# Values estimated by a neural network for real and hypothetical materials (not calculations)

Crystal	Symmetry	Functional	Elastic tensor component C33 [GPa]
Ir2Ag3NiCd2Nb2	P4mm, No. 99	ML-r2SCAN	156